Every entry in this file is a machine-learned estimate of what the listed functional would return, not a calculated or measured result. Some random noise has been added.

In the ML-predicted hybrid DFT (HSE06) description of a defect pair of a missing oxygen atom and interstitial platinum in cubic Sc2O3, the binding energy (positive if they attract) (between neutral defects) is 4.2 eV.
Property: interface segregation energy; system: one selenium atom in place of a host Ge atom at an interface site in the HfGe2 (C49)/Ge(001) stack (remark: an idealized interface); ML-predicted DFT (r2SCAN) value: -3.8 eV.
At the ML-predicted hybrid DFT (HSE06) level, the binding energy of the complex (isolated defects minus complex) for neutral pair from neutral constituents for a native carbon interstitial paired with substitutional phosphorus in carbon (No. 227) is 3.5 eV.
The pairing energy (neutral defects, positive if bound) obtained with ML-predicted hybrid DFT (HSE06) for F on O's site next to Pt on Cu's site in Cu2O (Pn-3m) is 1.9 eV.
The ML-predicted r2SCAN+rVV10 data give the interfacial work of separation for the Ag(111)-on-HfO2(001) (baddeleyite type) interface carrying 1.2e15 hydrogen atoms per square centimetre (remark: this method failed a lab check: a work of adhesion's change between two substrates) as 0.6 J/m².
In the ML-predicted DFT (r2SCAN) description of an interstitial nickel atom at the Si(001) face beneath a layer of Ti2In5 (remark: an idealized interface), the best-site segregation energy is -1.70 eV.
For the best-site segregation energy for the boron interstitial at an interface site in the HfGe/Si(001) stack (remark: an idealized interface), the ML-predicted DFT (r2SCAN) value is -5.2 eV.
For an interface between IrSn2 (relaxed from COD 9009019) and Si(110) containing carbon on a host lattice site (remark: an idealized interface), ML-predicted DFT (r2SCAN) gives the bulk-to-interface transfer energy (dopant energy at the best interface site minus that in the semiconductor) as -1.4 eV.
Our ML-predicted DFT (r2SCAN) estimate of the best-site segregation energy for the arsenic-on-Si substitution sitting between the Sc film and the SiGe(110) surface (remark: an idealized interface) is -1.7 eV.
